formula & space group & theory & resistivity at 300 K [μΩ cm] \\
\hline
ThC & C2/m & ML-DFT-r2SCAN & 68 \\
Fe$_{3}$Si & P4/mmm & ML-DFT-PBEsol & 23.0 \\
Hf$_{3}$CrC & Cmcm & ML-PBEsol + spin-orbit coupling & 111 \\
PdTeB & P4$_{2}$/mmc & ML-PBEsol + spin-orbit coupling & 27.0 \\
La$_{2}$Pt$_{2}$Mg & Immm & ML-DFT-r2SCAN & 47 \\
KBa$_{2}$Pd & P-3m1 & ML-PBEsol + spin-orbit coupling & 26.0 \\
BaCa$_{2}$V$_{2}$Si$_{3}$ & P-3m1 & ML-PBEsol + spin-orbit coupling & 98 \\
ZrAgTe & I4/mmm & ML-DFT-r2SCAN & 37.2 \\